A machine-learned model estimated all of the following values to approximate the stated functional; they are not calculations or measurements. Some random noise has been added.

The short answer is that the surrogate r2SCAN segregation energy (best interface site versus semiconductor bulk, negative values favour pile-up) for Te at a site normally held by Si at the interface of BeAu on Si(001) (remark: an idealized interface) is about -1.8 eV.
The surrogate HSE06 functional places the interstitial binding energy (relative to the existing neutral cluster and a distant neutral interstitial, positive if bound) for silicon containing an extra Ta atom between lattice sites attached to a monovacancy with four Zn substituted in its first shell at 1.39 eV.
The surrogate r2SCAN interface segregation energy for As on a host lattice site at the interface between Sc3Si5 (AlB2 type with ordered vacancies) and Si(001) (remark: an idealized interface) is -0.9 eV.
For the Au(001)/ζ-Fe2N-type W2C(101) stack with 12.9 atoms of Cl per square nanometre between the layers (remark: this method has passed no lab check, and failed one on pairs that react), surrogate r2SCAN+rVV10 gives the work of separation as 0.8 J/m2.
The surrogate r2SCAN number for the segregation energy (negative when the best interface site is more stable than a site inside the semiconductor) of a single Zn atom replacing Si at the buried interface of Ti-covered Si(001) (remark: an idealized interface) is -2.1 eV.
Surrogate r2SCAN predicts the interfacial segregation energy (energy at the preferred interface site, taking the semiconductor interior as zero) for the Fe interstitial at the boundary between Si(001) and a film of Cr3Si (remark: an idealized interface) to be -3.0 eV.
The surrogate HSE06 prediction for the interstitial binding energy (relative to the existing neutral cluster and a distant neutral interstitial, positive if bound) of an extra Li atom between lattice sites held at a dopant-vacancy complex of composition Te2V in germanium is about 1.3 eV.
In the surrogate r2SCAN description of an extra vanadium atom between lattice sites placed at the amorphous TaYO4-on-Si(001) interface (remark: an idealized interface; a learned potential made the glass), the segregation energy (dopant energy at the best interface site minus that inside the semiconductor) is about 0.1 eV.
The entry for an interface between TaRu (relaxed from COD 1523017) and SiGe(001) containing a substitutional Sn atom (remark: an idealized interface) records the surrogate r2SCAN segregation energy per dopant atom as -0.92 eV.
For reference, the surrogate r2SCAN segregation energy (energy change on moving the dopant from inside the semiconductor to its most stable interface site) for an extra Mn atom between lattice sites at the interface of Ge(111) with an overlayer of CoSi2 (remark: an idealized interface) is about -3.6 eV.
In the surrogate HSE06 description of the Mn_i defect with Cu on the Si sublattice as its nearest neighbour in SiGe, the neutral-pair binding energy (positive when the pair is more stable than its separate neutral parts) is about 2.0 eV.
Based on surrogate r2SCAN, the segregation energy (energy change on moving the dopant from inside the semiconductor to its most stable interface site) for In at a site normally held by Ge in the interfacial region of TiN/Ge(110) (remark: an idealized interface) is estimated at -0.88 eV.
Applied to the Li-on-Mg substitution directly beside Bi occupying one O site in MgO, surrogate HSE06 gives the neutral-state binding energy as about 1.8 eV.
If surrogate HSE06 is used for Be at a site normally held by Ge and a single Na interstitial on neighbouring sites in Ge (remark: all defects neutral), the resulting binding energy is 1.3 eV.
[surrogate r2SCAN+rVV10] The work of adhesion (energy per area to part the interface into relaxed surfaces, leaving the impurity where the energy is lower) for the NiAl(110)-on-ζ-Fe2N-type Mo2C(111) interface carrying C at a coverage of 1/4 ML (remark: this method has passed no lab check, and failed one on pairs that react) is about 3.01 J/m².
Checked the surrogate r2SCAN relaxed adhesion energy (work per area to split the interface, minimized over which surface keeps the impurity) for Cu(001) deposited over S at a coverage of 2/3 ML on rock salt-type VN(110) (remark: not checked against measurements) and got 1.5 J/m2.
Surrogate r2SCAN+rVV10 puts the impurity-modified work of separation for Nb(110) in contact with C49-type HfSi2(111) across an interface containing 3.5e14 F atoms per square centimetre (remark: this method has passed no lab check, and failed one on pairs that react) at 2.52 J/m².
Going by surrogate r2SCAN, the interface segregation energy for one vanadium atom in an interstitial position at the interface that Ge(001) forms with Hf2Si (remark: an idealized interface) should be -2.68 eV.
